# Estimates from a network trained on simulations for possibly hypothetical materials (not calculations)

formula; symmetry; system; method; result
Ti7ScN8(100) surface; Fm-3m; -; ML-RPBE; ΔE_H (RPBE) 0.20 eV
Nb4NiSb(211) surface; P4/mcc; -; an ML model of the study of adsorption in HSE06+D4 (starting from r2SCAN's structures); adsorption energy of oxygen from HSE06 with the D4 dispersion correction -2.81 eV
Hf6RhGa2(10-10) surface; P-62m; -; ML-RPBE; RPBE adsorption energy of CH3 -0.22 eV
Mg3Zn3Ge2; Pmn21; (122) surface; an ML model of the study of adsorption in HSE06 (starting from r2SCAN's structures); HSE06-calculated sulfur adsorption energy ΔE_S -1.58 eV